Estimates, from a fitted model

For each compound: ML-estimated dielectric constant; ML-estimated bulk modulus [GPa]
CBr0.92Cl0.08N is 4.1, 8.7
Cl₂O₉Sr₅Ta₂ is 13, 72
GdO₆ReSn is 17, 156
CaCo₀.₈₉₂₄Rh₀.₀₂₇₆Al₀.₁₆Si₁.₉₂O₆ is 8, 121
Ba₂Br₂CdO₂ is 14, 45.8
MgO₄Sr₃ is 13, 102
ErO₆SnTa is 19, 179
B₂BaGe₂O₈ is 7.8, 78